Surrogate-model predictions

compound, method, remark, result
Be(0001)/Sc2Si2O7(110) stack, ML-r²SCAN+rVV10, this method failed a lab check: a work of adhesion's change between two substrates, interfacial cleavage energy 0.78 J m⁻²
Ti3Al(0001)/NdSe(100) interface, ML-r²SCAN+rVV10, -, work of separation (WoS) 2.04 J m⁻²
Be(10-10)/FePt(100) interface, ML-r²SCAN+rVV10, -, work of separation (WoS) 5.23 J m⁻²
FeP2(101)/MgBe2N2(10-11) interface, ML-r²SCAN+rVV10, -, work of separation (WoS) 0.93 J m⁻²
body-centered cubic W(110)/CdAs2(100) interface, ML-r²SCAN+rVV10, this method failed a lab check: work of separation, work of separation (WoS) 2.08 J m⁻²
Pd(111)/diamond-structured C(110) stack, ML-r²SCAN+rVV10, this method failed its lab check, interfacial cleavage energy 4.06 J m⁻²
NiTe2(0001)/hexagonal GaN(0001)A interface, ML-r²SCAN+rVV10, this method failed a lab check: work of separation, work of separation (WoS) 1.05 J m⁻²
P-6m2 WC(10-10) on Pm-3m NdHg(110), ML-r²SCAN+rVV10, -, work of separation (WoS) 2.84 J m⁻²
Ni2In3(0001)/HfMo2(110) interface, ML-r²SCAN+rVV10, -, work of separation (WoS) 3.38 J m⁻²
Im-3m Ra(110) on Fm-3m ZrN(100), ML-r²SCAN+rVV10, -, work of separation (WoS) 0.74 J m⁻²
MgCu2(100)/K2Te(110) interface, ML-r²SCAN+rVV10, this method failed a lab check: work of separation, work of separation (WoS) 0.79 J m⁻²
LuIr2(110)/Hf2Te(001) interface, ML-r²SCAN+rVV10, -, work of separation (WoS) 2.68 J m⁻²
Hf2S(0001)/Mo(100) interface, ML-r²SCAN+rVV10, -, work of separation (WoS) 5.12 J m⁻²
Im-3m W(111) on P21/m HfSe3(001), ML-r²SCAN+rVV10, this method failed a lab check: work of separation, work of separation (WoS) 2.58 J m⁻²
Mo3Ge(100)/Mo2GaC(0001) interface, ML-r²SCAN+rVV10, -, work of separation (WoS) 4.68 J m⁻²
AgLaOS(102)/Bi2OS2(001) interface, ML-r²SCAN+rVV10, -, work of separation (WoS) 0.78 J m⁻²